formula, space group, system, theory, remark, result
"Fm-3m YN(100) on P-3m1 Ni2In3(10-10), fit 3", -, -, ML-r2SCAN+rVV10, this method failed a lab check, work of separation 1.47 J/m²
Sn, Fd3̄m, dilute-limit Ir incorporation, ML-r²SCAN, -, heat of solution from its element 1.18 eV
Ti, P63/mmc, dilute Hf solute, ML-r²SCAN, -, heat of solution from its element 0.19 eV
Ag2PbSiS4, P-1, "neutral Ag vacancy, Ag-rich", ML-r²SCAN, -, defect formation energy 0.76 eV
AlSc₃Te₆, Cmc2₁, "hafnium incorporated on the aluminum sublattice (HfAl), growth conditions most conducive to defect formation", ML-r2SCAN+rVV10 with HSE06 band edges, further charges may be stable, formation energy with Fermi level in mid gap 1.03 eV
TiFCl, Pmn2₁, -, ML-r2SCAN+U+rVV10, -, mean electron mass 5.0 m_e
glassy (SiO₂)₀.₇₅₃(GeO₂)₀.₂₁₆(La₂O₃)₀.₀₃₁, -, -, ML-r2SCAN+rVV10, a learned potential made the glass, formation energy -2.75 eV/atom
copper(111)–Ti-ended pentatitanium trisilicide (0001) interface, -, -, ML-r2SCAN+rVV10, this method failed a lab check, work of separation 3.14 J/m²
Y2ScMg3, P4/mmm, -, ML-r²SCAN, -, shear modulus 26.3 GPa
glassy Mg₁₂As₃₇Se₅₁ (at.%), -, -, ML-r2SCAN+rVV10, a learned potential made the glass, formation energy -0.26 eV/atom
AlRu4Sb12, Im-3, "neutral Ru vacancy, Ru-rich", ML-r²SCAN, -, defect formation energy 1.74 eV
AgAu₇, Fm3̄m, -, ML-r²SCAN, -, phonon-limited resistivity at 300 K 3.94 μΩ cm
Pr3CrO6(FeO3), P63, "Pr and Cr on each other's sites, charge: 0", ML-r²SCAN, -, energy to exchange two nearby atoms 4.55 eV
glassy Ta₂₀Ge₂₂As₂₇Sb₃₁ (at.%), -, -, an ML model of a learned potential, -, density 5.58 g/cm³
sodium bromide (100) covered by tantalum nitride (101̄0) (P6̄2m), -, -, ML-r2SCAN+rVV10, this method failed a lab check, work of separation 0.96 J/m²
scandium monoselenide/zinc oxide (101̄0), -, -, ML-r2SCAN with HSE06 band edges, this method failed a lab check, electron barrier -0.12 eV